ML-r²SCAN predicts that a film of crystalline Ni₃W on amorphous HfO₂ (remark: a learned potential made the glass; this method failed a lab check) has an effective work function of 4.30 eV.

ML-r²SCAN gives Mn3La on amorphous Al2O3 (remark: a learned potential made the glass; this method failed a lab check) an effective work function of 3.41 eV.

ML-r²SCAN gives Zn3Ta on amorphous HfO2 (remark: a learned potential made the glass; this method failed a lab check) an effective work function of 3.79 eV.

ML-r²SCAN gives Tl3Ir on amorphous HfO2 with 4.5 O/nm² between them (remark: a learned potential made the glass; this method failed a lab check) an effective work function of 4.84 eV.